1. ZrSiS (001) [P4/nmm]/SrO (100) [Fm-3m]: ML-r2SCAN+rVV10 with HSE06 band edges (remark: this method failed a lab check) electron barrier 3.94 eV
2. amorphous Ba49Pt35Ti16: ML-DFT (r2SCAN) (remark: a learned potential made the glass; the modulus is about 15% above a fully relaxed glass's) Young's modulus 25.9 GPa
3. amorphous Fe65B9P26: ML-DFT (r2SCAN) (remark: a learned potential made the glass; the modulus is about 15% above a fully relaxed glass's) Young's modulus 158 GPa
4. trigonal LaSbSiO6 in No. 163: ML-DFT (r2SCAN) bulk modulus 163 GPa